Estimates from a network trained on simulations for known or invented materials (not calculations)

Within ML-r2SCAN with HSE06 band edges, Br on S's site in BiRhS (P213) (in the growth that favours it most) (remark: further charges may be stable) is found to have a formation energy with Fermi level in mid gap of 0.9 eV.